ML estimates (not first-principles results):

[ML-HSE06] SrLaAsSe [R3m, #160], fluorine on the selenium site (remark: further charges may be stable): (+/0) donor level above the valence band = 1.34 eV
[ML-HSE06] SrIn2Se4 [Fddd, #70], europium on the strontium site (remark: further charges may be stable): (+/0) donor level above the valence band = 0.45 eV
[ML-HSE06] BaAlSiH [P3m1], La on Al's site (remark: further charges may be stable): (+/0) donor level above the valence band = 0.23 eV
[ML-HSE06] Al(SeO3)(OH) [P-1], H vacancy (remark: further charges may be stable): (+/0) donor level above the valence band = 0.83 eV
[ML-r2SCAN with HSE06 band edges] Sr2CuGaO3S [P4/nmm, #129], silicon on the gallium site (remark: further charges may be stable): (+/0) donor level above the valence band = 2.03 eV
[ML-r2SCAN+rVV10 with HSE06 band edges] KMn4As3 [P4/mmm, #123], potassium interstitial (remark: further charges may be stable): (+/0) donor level above the valence band = 1.20 eV
[ML-r2SCAN with HSE06 band edges] La2Zr2O7 [C2/m, #12], fluorine on the oxygen site (remark: further charges may be stable): (+/0) donor level above the valence band = 5.00 eV
[ML-HSE06] CaS [Fm-3m, #225], nitrogen on the sulfur site (remark: further charges may be stable): (+/0) donor level above the valence band = 0.60 eV
[ML-r2SCAN+rVV10 with HSE06 band edges] CdSnP2 [I-42d], interstitial Sn (remark: further charges may be stable): (+/0) donor level above the valence band = 1.01 eV
[ML-HSE06] CuZn2AlSe4 [I-42m, #121], magnesium on the copper site (remark: further charges may be stable): (+/0) donor level above the valence band = 2.25 eV
[ML-HSE06] MgTaNbO6 [Cm, #8], magnesium interstitial (remark: further charges may be stable): (+/0) donor level above the valence band = 4.15 eV
[ML-HSE06] Ag2V4O11 [C2/m, #12], chlorine on the oxygen site (remark: further charges may be stable): (+/0) donor level above the valence band = 1.48 eV
[ML-r2SCAN with HSE06 band edges] ordered Sr0.8Ca0.2O [I4/m, #87], promethium on the calcium site (remark: further charges may be stable; 4f levels left out): (+/0) donor level above the valence band = 4.89 eV
[ML-HSE06] Nb3Tl9Bi2Sb14O50 [Imm2, #44], oxygen vacancy defect (remark: further charges may be stable): (+/0) donor level above the valence band = 2.08 eV
[ML-HSE06] MgTiO3 [R3c, #161], aluminum on the magnesium site (remark: further charges may be stable): (+/0) donor level above the valence band = 4.30 eV
[ML-r2SCAN+rVV10 with HSE06 band edges] Hf3SiS4O4 [P-1], S vacancy (remark: further charges may be stable): (+/0) donor level above the valence band = 2.39 eV
[ML-r2SCAN with HSE06 band edges] CuTaS3 [Pnma], Mg on Cu's site (remark: further charges may be stable): (+/0) donor level above the valence band = 1.07 eV
[ML-DD-RSH-CAM] Ca3HfZr2N6 [C2/m, #12], niobium on the hafnium site (remark: further charges may be stable): (+/0) donor level above the valence band = 1.45 eV
[ML-r2SCAN with HSE06 band edges] GaPO4 [P3121, #152], tellurium on the oxygen site (remark: further charges may be stable): (+/0) donor level above the valence band = 2.16 eV
[ML-HSE06] Ti2SnO6 [Pbcn, #60], titanium interstitial (remark: further charges may be stable): (+/0) donor level above the valence band = 3.97 eV
[ML-r2SCAN with HSE06 band edges] CuHgMn2O6 [C2/m], Br on O's site (remark: further charges may be stable): (+/0) donor level above the valence band = 1.89 eV
[ML-HSE06] MgGeO3 [Cmcm, #63], hydrogen at an interstitial site (remark: further charges may be stable): (+/0) donor level above the valence band = 4.64 eV
[ML-r2SCAN with HSE06 band edges] Ba5Ta4O15 [P-3m1], W on Ta's site (remark: further charges may be stable): (+/0) donor level above the valence band = 3.81 eV
[ML-DD-RSH-CAM] Pb2Zr7O16 [R-3, #148], zirconium interstitial (remark: further charges may be stable): (+/0) donor level above the valence band = 4.26 eV